{"compound": "single-layer SnS2/Tl (0001)", "method": "ML-r2SCAN+rVV10 with HSE06 band edges", "remark": "this method failed a lab check", "electron barrier [eV]": 0.15}
{"compound": "single-layer PtTe2/VS2", "method": "ML-r2SCAN+rVV10 with HSE06 band edges", "remark": "this method failed a lab check", "electron barrier [eV]": 0.91}
{"compound": "single-layer phosphorene/Co (10-10)", "method": "ML-r2SCAN+rVV10 with HSE06 band edges", "remark": "this method failed a lab check", "electron barrier [eV]": 0.61}
{"compound": "single-layer Bi2Se3/V (110)", "method": "ML-r2SCAN+rVV10 with HSE06 band edges", "remark": "this method failed a lab check", "electron barrier [eV]": -0.40}
{"compound": "single-layer WSSe (S side down)/Fe (100)", "method": "ML-r2SCAN+rVV10 with HSE06 band edges", "remark": "this method failed a lab check", "electron barrier [eV]": 0.44}
{"compound": "single-layer GeSe/CuZn (110)", "method": "ML-r2SCAN+rVV10 with HSE06 band edges", "remark": "this method failed a lab check", "electron barrier [eV]": 0.97}
{"compound": "monolayer MoSSe (Se side down) on MoSi2(110)", "method": "ML-r2SCAN+rVV10 with HSE06 band edges", "remark": "this method failed a lab check", "electron barrier [eV]": 0.65}
{"compound": "single-layer ZrS2/Y (10-10)", "method": "ML-r2SCAN+rVV10 with HSE06 band edges", "remark": "this method failed a lab check", "electron barrier [eV]": 0.51}
{"compound": "single-layer SnS/Tl (10-10)", "method": "ML-r2SCAN+rVV10 with HSE06 band edges", "remark": "this method failed a lab check", "electron barrier [eV]": 0.66}
{"compound": "single-layer PdSe2/Sn (101)", "method": "ML-r2SCAN+rVV10 with HSE06 band edges", "remark": "this method failed a lab check", "electron barrier [eV]": 0.69}
{"compound": "monolayer MoS2 on Ti3C2Cl2", "method": "ML-r2SCAN+rVV10 with HSE06 band edges", "remark": "this method failed a lab check", "electron barrier [eV]": 0.47}
{"compound": "single-layer Bi2Se3/As (01-12)", "method": "ML-r2SCAN+rVV10 with HSE06 band edges", "remark": "this method failed a lab check", "electron barrier [eV]": -0.67}